ML-r2SCAN+rVV10 with HSE06 band edges gives 2H delafossite silver aluminate (10-10) contacted by face-centered cubic palladium(110) (remark: this method failed a lab check) an n-type SBH of 1.05 eV.

ML-r2SCAN+rVV10 with HSE06 band edges predicts that cubic calcium oxide (100) contacted by bcc cesium(111) (remark: this method failed a lab check) has an n-type SBH of 1.59 eV.